Calculated results with some random noise added

[approximate HSE06] m-HfO2, S substituting for O: transition level above valence band (0/-1) = 5.99 eV